Rough figures, taken from calculations and perturbed at random

When La on Hf's site next to Ta on Hf's site in HfO2 [Pca21] is calculated with approximate DFT-HSE06 (remark: some electrons of La_Hf–Ta_Hf(-5) may be the host's own; La_Hf–Ta_Hf(-5) may not be converged; some electrons of La_Hf–Ta_Hf(-6) may be the host's own; La_Hf–Ta_Hf(-6) may not be converged), the transition level below conduction band (-5/-6) is 0.31 eV.